# Surrogate-model predictions for materials that may not exist (not calculations)

With ML-r2SCAN meta-GGA, we obtain for the tetragonal KBC2O6 (110) surface (No. 122) a surface energy per unit area of 0.32 J m⁻².
Calculations on the orthorhombic TiIrSi (112) surface (No. 62) with ML-r2SCAN meta-GGA yield a surface energy per unit area of 2.25 J m⁻².
Calculations on the (112) surface of Ca3MgNi2 (C2/m) with ML-r²SCAN+rVV10 yield a surface energy per unit area of 0.68 J m⁻².
With ML-r2SCAN meta-GGA, we obtain for the tetragonal Ag6SnWS8 (001) surface (No. 115) a surface energy per unit area of 0.24 J m⁻².
With ML-r²SCAN+rVV10, we obtain for the orthorhombic HgGe6 (010) surface (No. 63) a surface energy per unit area of 0.68 J m⁻².
Calculations on the orthorhombic HfZrSi (010) surface (No. 46) with ML-r2SCAN meta-GGA yield a surface energy per unit area of 2.29 J m⁻².
Calculations on the rhombohedral Y17Ge36Sb (10-10) surface (No. 166) with ML-r2SCAN meta-GGA yield a surface energy per unit area of 0.91 J m⁻².
With ML-r²SCAN+rVV10, we obtain for the (012) surface of KCsLi2Mg2Si2S8 (Pca21) a surface energy per unit area of 0.49 J m⁻².